{"compound": "non-crystalline Ge-B-Na-O (cation ratio Ge:B:Na = 61:20:19)", "method": "ML-r2SCAN+rVV10", "remark": "a learned potential made the glass", "density [g/cm³]": 3.49}
{"compound": "non-crystalline Bi-doped WO3 (12 cation % Bi)", "method": "ML-r2SCAN+rVV10", "remark": "a learned potential made the glass", "density [g/cm³]": 5.74}
{"compound": "non-crystalline germanium-antimony-tellurium (47 at.% Ge, 11 at.% Sb and 42 at.% Te)", "method": "ML-r2SCAN+rVV10", "remark": "a learned potential made the glass", "density [g/cm³]": 5.57}
{"compound": "amorphous Fe52Si31B8Hf9", "method": "ML-r2SCAN", "remark": "a learned potential made the glass", "density [g/cm³]": 7.43}
{"compound": "non-crystalline Ti-Ge-Ta-O (cation ratio Ti:Ge:Ta = 43:30:27)", "method": "ML-r2SCAN+rVV10", "remark": "a learned potential made the glass", "density [g/cm³]": 5.06}
{"compound": "non-crystalline germanium-antimony-selenium (6 at.% Ge, 19 at.% Sb and 75 at.% Se)", "method": "ML-r2SCAN+rVV10", "remark": "a learned potential made the glass", "density [g/cm³]": 4.74}
{"compound": "non-crystalline In-doped SiO2 (22 cation % In)", "method": "ML-r2SCAN+rVV10", "remark": "a learned potential made the glass", "density [g/cm³]": 3.10}
{"compound": "non-crystalline Si-Mg-Nb-O (cation ratio Si:Mg:Nb = 53:25:22)", "method": "ML-r2SCAN+rVV10", "remark": "a learned potential made the glass", "density [g/cm³]": 3.09}
{"compound": "non-crystalline P-Al-In-O (cation ratio P:Al:In = 66:28:6)", "method": "ML-r2SCAN+rVV10", "remark": "a learned potential made the glass", "density [g/cm³]": 2.66}
{"compound": "amorphous Sb59In14Ge8S19", "method": "ML-r2SCAN+rVV10", "remark": "a learned potential made the glass", "density [g/cm³]": 5.69}
{"compound": "amorphous Ag43Si30Ge27 oxide", "method": "ML-r2SCAN+rVV10", "remark": "a learned potential made the glass", "density [g/cm³]": 4.84}
{"compound": "non-crystalline Si/Zn-doped In2O3 (6 cation % Si and 4 cation % Zn)", "method": "ML-r2SCAN+rVV10", "remark": "a learned potential made the glass", "density [g/cm³]": 6.61}
{"compound": "amorphous Ir47B40Ti13 oxide", "method": "ML-r2SCAN+rVV10", "remark": "a learned potential made the glass", "density [g/cm³]": 5.71}
{"compound": "a-ZnMo", "method": "ML-r2SCAN", "remark": "a learned potential made the glass", "density [g/cm³]": 8.75}
{"compound": "amorphous iron-silicon (69 at.% Fe and 31 at.% Si)", "method": "ML-r2SCAN", "remark": "a learned potential made the glass", "density [g/cm³]": 6.67}
{"compound": "non-crystalline Bi-Y-Ti-Ta-O (cation ratio Bi:Y:Ti:Ta = 72:11:9:8)", "method": "ML-r2SCAN+rVV10", "remark": "a learned potential made the glass", "density [g/cm³]": 7.89}
{"compound": "non-crystalline Te-Zn-Y-O (cation ratio Te:Zn:Y = 69:22:9)", "method": "ML-r2SCAN+rVV10", "remark": "a learned potential made the glass", "density [g/cm³]": 5.49}
{"compound": "amorphous Zn64Nb22W14 oxide", "method": "ML-r2SCAN+rVV10", "remark": "a learned potential made the glass", "density [g/cm³]": 5.60}
{"compound": "amorphous Si84Ta16 oxynitride with 21% N", "method": "ML-r2SCAN+rVV10", "remark": "a learned potential made the glass", "density [g/cm³]": 3.46}
{"compound": "amorphous Si27Ge32Se41", "method": "ML-r2SCAN+rVV10", "remark": "a learned potential made the glass", "density [g/cm³]": 4.05}
{"compound": "amorphous Nb43Ge38B19 oxide", "method": "ML-r2SCAN+rVV10", "remark": "a learned potential made the glass", "density [g/cm³]": 3.64}
{"compound": "non-crystalline indium-arsenic-tellurium (22 at.% In, 3 at.% As and 75 at.% Te)", "method": "ML-r2SCAN+rVV10", "remark": "a learned potential made the glass", "density [g/cm³]": 5.74}
{"compound": "amorphous As43Sb22S25Se10", "method": "ML-r2SCAN+rVV10", "remark": "a learned potential made the glass", "density [g/cm³]": 4.52}
{"compound": "non-crystalline Na-Nb-Bi-O (cation ratio Na:Nb:Bi = 50:32:18)", "method": "ML-r2SCAN+rVV10", "remark": "a learned potential made the glass", "density [g/cm³]": 4.93}
{"compound": "amorphous La73B27 oxide", "method": "ML-r2SCAN+rVV10", "remark": "a learned potential made the glass", "density [g/cm³]": 5.67}
{"compound": "non-crystalline tantalum-boron-phosphorus (50 at.% Ta, 15 at.% B and 35 at.% P)", "method": "ML-r2SCAN", "remark": "a learned potential made the glass", "density [g/cm³]": 11.46}
{"compound": "amorphous Si96Cu4 oxynitride with 50% N", "method": "ML-r2SCAN+rVV10", "remark": "a learned potential made the glass", "density [g/cm³]": 2.80}
{"compound": "non-crystalline gallium-germanium-tellurium-selenium (40 at.% Ga, 33 at.% Ge, 5 at.% Te and 22 at.% Se)", "method": "ML-r2SCAN+rVV10", "remark": "a learned potential made the glass", "density [g/cm³]": 5.17}
{"compound": "non-crystalline Hf19.7P14.3O48.2N17.8", "method": "ML-r2SCAN+rVV10", "remark": "a learned potential made the glass", "density [g/cm³]": 6.61}
{"compound": "non-crystalline Zr-Si-P-O (cation ratio Zr:Si:P = 45:44:11)", "method": "ML-r2SCAN+rVV10", "remark": "a learned potential made the glass", "density [g/cm³]": 3.57}
{"compound": "amorphous Al64P24Ta12 oxynitride with 50% N", "method": "ML-r2SCAN+rVV10", "remark": "a learned potential made the glass", "density [g/cm³]": 4.10}
{"compound": "non-crystalline Sn-Al-O (cation ratio Sn:Al = 55:45)", "method": "ML-r2SCAN+rVV10", "remark": "a learned potential made the glass", "density [g/cm³]": 5.40}